# Surrogate-model predictions for possibly hypothetical materials

According to ML-DFT (r2SCAN), intermetallic CaMg₁₁Bi (C2/m) has a reflectance at a wavelength of 450 nm of 80 %. According to ML-DFT (r2SCAN), AgSbTeCa₄ (Imma) has a reflectance at a wavelength of 450 nm of 31 %. At the ML-DFT (r2SCAN) level, intermetallic Cu₃Ag₂₀Pd (Immm) shows a reflectance at a wavelength of 450 nm of 66 %. According to ML-DFT (r2SCAN), nickel rhodium telluride (NiRh₂Te₄) (Fd3̄m) has a reflectance at a wavelength of 450 nm of 49 %. According to ML-DFT (r2SCAN), uranium gallium germanide (UGaGe₂) (P4/mmm) has a reflectance at a wavelength of 450 nm of 59 %. According to ML-DFT (r2SCAN), lithium yttrium vanadium boride (Li₅Y₉V₆B₁₅) (Fmmm) has a reflectance at a wavelength of 450 nm of 43 %. At the ML-DFT (r2SCAN) level, LaNi₂GeAs (Cc) shows a reflectance at a wavelength of 450 nm of 41 %. At the ML-DFT (r2SCAN) level, intermetallic CaPt₂AlNi (P4/nmm) shows a reflectance at a wavelength of 450 nm of 56 %. At the ML-DFT (r2SCAN) level, thulium rhodium silicide (Tm₂Rh₅Si) (Pbam) shows a reflectance at a wavelength of 450 nm of 52 %. At the ML-DFT (r2SCAN) level, intermetallic Pb₂CuAl₂ (P4/mbm) shows a reflectance at a wavelength of 450 nm of 74 %. At the ML-r²SCAN+rVV10 level, potassium sulfide (K₃S₄) (I4̄3d) shows a reflectance at a wavelength of 450 nm of 8 %. According to ML-DFT (r2SCAN), intermetallic LaCu₂Zn (P4/mmm) has a reflectance at a wavelength of 450 nm of 57 %.